Values estimated by a neural network for known or invented materials (not first-principles results).

HgAuF$_6$ (P$\bar{1}$, no. 2) / ML-DFT (r2SCAN) (remark: without LO-TO splitting) / highest phonon wavenumber at q = 0 (without LO–TO splitting) 571 cm⁻¹
HfPtZn (Cmcm, no. 63) / ML-DFT (r2SCAN) (remark: without LO-TO splitting) / highest phonon wavenumber at q = 0 (without LO–TO splitting) 209 cm⁻¹
Rb$_3$Al$_2$(PO$_4$)$_3$ (Cmc2$_1$, no. 36) / ML-DFT (r2SCAN) (remark: without LO-TO splitting) / highest phonon wavenumber at q = 0 (without LO–TO splitting) 1220 cm⁻¹
KC$_4$O$_2$N$_2$H$_3$S (C2/m, no. 12) / ML-DFT (r2SCAN) (remark: without LO-TO splitting) / highest phonon wavenumber at q = 0 (without LO–TO splitting) 3378 cm⁻¹
LiCuF3 (I4/mcm) / ML-DFT (r2SCAN) (remark: without LO-TO splitting) / highest phonon wavenumber at q = 0 (without LO–TO splitting) 540 cm⁻¹
Mg2Hg2TeS3 (C2) / ML-HSEsol (remark: without LO-TO splitting) / highest phonon wavenumber at q = 0 (without LO–TO splitting) 343 cm⁻¹
BaDy$_2$PdSe$_2$O$_8$ (P$\bar{1}$, no. 2) / ML-DFT (r2SCAN) (remark: without LO-TO splitting) / highest phonon wavenumber at q = 0 (without LO–TO splitting) 812 cm⁻¹
K$_2$Na$_9$TlO$_6$ (Pnma, no. 62) / ML-DFT (r2SCAN) (remark: without LO-TO splitting) / highest phonon wavenumber at q = 0 (without LO–TO splitting) 486 cm⁻¹
TiVSi$_2$ (P4/mmm, no. 123) / ML-DFT (r2SCAN) (remark: without LO-TO splitting) / highest phonon wavenumber at q = 0 (without LO–TO splitting) 423 cm⁻¹
Sr$_4$CoO$_6$ (P$\bar{3}$, no. 147) / ML-r2SCAN+U (remark: without LO-TO splitting) / highest phonon wavenumber at q = 0 (without LO–TO splitting) 562 cm⁻¹
Th$_3$SnSe$_2$S$_2$ (Immm, no. 71) / ML-DFT (r2SCAN) (remark: without LO-TO splitting) / highest phonon wavenumber at q = 0 (without LO–TO splitting) 277 cm⁻¹
Sr10Mg5W4MoO30 (P-1) / ML-DFT (r2SCAN) (remark: without LO-TO splitting) / highest phonon wavenumber at q = 0 (without LO–TO splitting) 866 cm⁻¹
NiPdF$_6$ (Fm$\bar{3}$m, no. 225) / ML-r2SCAN+U (remark: without LO-TO splitting) / highest phonon wavenumber at q = 0 (without LO–TO splitting) 612 cm⁻¹
GaSb$_3$O$_6$ (Pmc2$_1$, no. 26) / ML-r2SCANh (remark: without LO-TO splitting) / highest phonon wavenumber at q = 0 (without LO–TO splitting) 787 cm⁻¹
Cu$_2$MnF$_6$ (P$\bar{3}$, no. 147) / ML-r2SCAN+U (remark: without LO-TO splitting) / highest phonon wavenumber at q = 0 (without LO–TO splitting) 499 cm⁻¹
Ag$_2$InFeO$_4$ (P$\bar{3}$m1, no. 164) / ML-DFT (r2SCAN) (remark: without LO-TO splitting) / highest phonon wavenumber at q = 0 (without LO–TO splitting) 647 cm⁻¹